interface of Ga0.4375Al0.5625As with In0.375Al0.5625Ga0.0625As, pseudomorphic on AlAs(001) | ML-HSE06+SOC (remark: this method failed a lab check) | valence band discontinuity ΔEv (positive if higher in Al0.5625Ga0.4375As): -0.14 eV
Mn3VTe4 [P-43m] | ML-r²SCAN+U+rVV10 and HSE06 | low-frequency dielectric constant: 8.4
Ba5Ca5V12 [Cmmm] | ML-DFT-r2SCAN | ΔEf: 0.20 eV per atom
GaN/In0.375Al0.5Ga0.125N on In0.3125Al0.25Ga0.4375N(10−10) | ML-HSE06+SOC (remark: this method failed a lab check) | conduction band discontinuity ΔEc (positive if higher in In0.375Al0.5Ga0.125N): -0.31 eV
SrSi on CdZnTe2(110) | ML-DFT-r2SCAN | specific interfacial energy: -0.99 J m⁻²
amorphous Sr42Te51Se7 | ML-r²SCAN with HSE06's shift (remark: a learned potential made the glass; this method failed a lab check) | estimated Eg (Tauc): 2.05 eV
Ce2Ni2C3 [C2/m] | ML-DFT-PBEsol | ΔEf: -0.29 eV per atom
tetragonal ordered CaAu2Ge1.5Si0.5(112) slab [P-4m2, tetragonal] | ML-DFT-r2SCAN | vacuum work function: 4.18 eV
amorphous Fe86Zr14 | ML-DFT-r2SCAN (remark: a learned potential made the glass; the modulus is about 15% above a fully relaxed glass's) | elastic modulus (E): 129 GPa
Al2SiSnAu4 [P-6m2] | ML-DFT-r2SCAN | bulk resistivity at room temperature: 14.4 μΩ cm
triclinic calcium thallium fluoride CaTlF6 [P-1, triclinic] | ML-DFT-HSE06 | estimated band gap: 2.68 eV
cubic intermetallic Mo3Cr(110) slab [Fm-3m, cubic] | ML-DFT-r2SCAN | vacuum work function: 4.60 eV